Estimates from a network trained on simulations for materials that may not exist:

ML-r2SCAN+rVV10 run on MnSbAsSe3 (Pmmn) finished: interband contribution to ε_2 at 0.75 eV = 18.7
ML-r2SCAN+U run on calcium uranium oxide Ca6UO8 (Fm-3m), at 300 K finished: lattice thermal conductivity at a grain size of 100 nm = 3.72 W m⁻¹ K⁻¹
ML-DFT (r2SCAN) run on potassium iron calcium antimonide K2FeCaSb2 (I-42d) finished: E_coh = 2.76 eV atom⁻¹
ML-DFT (r2SCAN) run on Mg3Zr3MoN8 (P212121) finished: wavenumber of the most intense infrared band = 316 1/cm